Output of a DFT surrogate for known or invented materials (not simulated directly):

1. AgPd2SrSb (space group P4/nmm, No. 129): ML-r2SCAN meta-GGA interband part of Im ε(ω) at a photon energy of 1.5 eV 14.2